ML estimates for real and hypothetical materials (not first-principles results).

When In0.25Ga0.75As/MgS0.375Se0.625 on Hg0.3125Mg0.6875S(001) is calculated with ML-HSE06 + spin-orbit coupling (remark: this method failed a lab check), the valence band step from the second layer to the first layer is 1.98 eV. We ran ML-HSE06 + spin-orbit coupling on AlxGa1−xAs (x = 0.875)/Cd0.875Mg0.125S0.8125Te0.1875, (001) orientation, at the in-plane lattice constant of AlP0.5625As0.4375 (remark: this method failed a lab check) and found that its valence band step from the second layer to the first layer is 0.45 eV. We ran ML-HSE06 + spin-orbit coupling on In0.125Al0.875N/GaP on Al0.25Ga0.75N(10−10) (remark: this method failed a lab check) and found that its valence band step from the second layer to the first layer is -1.10 eV. When In0.125Al0.25Ga0.625Sb/Al0.875Ga0.125As0.375Sb0.625, (001) orientation, at the in-plane lattice constant of GaSb is calculated with ML-HSE06 + spin-orbit coupling (remark: this method failed a lab check), the valence band step from the second layer to the first layer is 0.44 eV. When Al0.3125Ga0.6875As0.25P0.75/In0.5Ga0.5P on GaAs0.5P0.5(001) is calculated with ML-HSE06 + spin-orbit coupling (remark: this method failed a lab check), the valence band step from the second layer to the first layer is -0.10 eV. When AlAs1−xSbx (x = 0.8125)/HgxCd1−xSe (x = 0.1875), (110) orientation, at the in-plane lattice constant of Hg0.5Cd0.5S is calculated with ML-HSE06 + spin-orbit coupling (remark: this method failed a lab check), the valence band step from the second layer to the first layer is 0.95 eV. We ran ML-HSE06 + spin-orbit coupling on AlAs1−xSbx (x = 0.3125)/InxGa1−xAs (x = 0.9375), (001) orientation, at the in-plane lattice constant of In0.75Al0.25As (remark: this method failed a lab check) and found that its valence band step from the second layer to the first layer is -0.11 eV. When InxAl1−xP (x = 0.6875)/In0.625Ga0.375As0.1875P0.8125, (001) orientation, at the in-plane lattice constant of InP is calculated with ML-HSE06 + spin-orbit coupling (remark: this method failed a lab check), the valence band step from the second layer to the first layer is -0.25 eV. When InAs0.5P0.5/Ge on InP(001) is calculated with ML-HSE06 + spin-orbit coupling (remark: this method failed a lab check), the valence band step from the second layer to the first layer is -0.72 eV. We ran ML-HSE06 + spin-orbit coupling on Hg0.5Zn0.0625Mg0.4375S0.4375Te0.5625/GaAs1−xSbx (x = 0.5), (001) orientation, at the in-plane lattice constant of InP (remark: this method failed a lab check) and found that its valence band step from the second layer to the first layer is -0.60 eV. We ran ML-HSE06 + spin-orbit coupling on AlxGa1−xAs (x = 0.9375)/AlxGa1−xAs (x = 0.5), (110) orientation, at the in-plane lattice constant of Ge (remark: this method failed a lab check) and found that its valence band step from the second layer to the first layer is -0.25 eV. We ran ML-HSE06 + spin-orbit coupling on InxGa1−xAs (x = 0.0625)/Al0.875Ga0.125P0.625Sb0.375, (001) orientation, at the in-plane lattice constant of GaAs (remark: this method failed a lab check) and found that its valence band step from the second layer to the first layer is 0.04 eV.